{"compound": "GeSO₄", "space_group": "Pnma", "method": "ML-r²SCAN+rVV10, averaged at 300 K", "mean hole effective mass mh* [m_0]": 2.52}
{"compound": "Ra3Li2CaSn2Cl14", "space_group": "P21", "system": "carriers: holes", "method": "ML-HSE06 with spin-orbit coupling where it matters, averaged at 300 K, over all directions", "avg. mh* at the HSE06 level [m_0]": 3.4}
{"compound": "RbNbWS6", "space_group": "Ima2", "method": "ML-r2SCAN meta-GGA", "hole effective mass [m_0]": 2.00}
{"compound": "C₁₁H₁₂N₄O", "space_group": "P1̄", "method": "ML-r²SCAN+rVV10", "hole effective mass [m_0]": 8.0}
{"compound": "KSrScCl₆ (potassium strontium scandium chloride)", "space_group": "P3̄1c", "method": "ML-r²SCAN+rVV10", "hole effective mass [m_0]": 9.0}
{"compound": "YFe(SeO₃)₃", "space_group": "P2₁2₁2₁", "method": "ML-r²SCAN+U", "hole effective mass [m_0]": 9.7}
{"compound": "Cs₂O (cesium oxide)", "space_group": "C222₁", "method": "ML-r²SCAN+rVV10", "hole effective mass [m_0]": 4.0}
{"compound": "SbPCl₂", "space_group": "Fddd", "method": "ML-r²SCAN+rVV10", "hole effective mass [m_0]": 0.90}
{"compound": "Bi₃LaS₆ (bismuth lanthanum sulfide)", "space_group": "Cmc2₁", "method": "ML-r²SCAN+rVV10", "hole effective mass [m_0]": 1.44}
{"compound": "Cu₂C₄N₂H₄SI₂", "space_group": "P1̄", "method": "ML-r²SCAN+rVV10", "hole effective mass [m_0]": 2.91}
{"compound": "Th(AsO₄)Cl", "space_group": "C2/m", "method": "ML-r2SCAN meta-GGA", "hole effective mass [m_0]": 1.91}
{"compound": "C₁₄H₆AgN₇O₃", "space_group": "Cm", "method": "ML-r²SCAN+rVV10", "hole effective mass [m_0]": 5.4}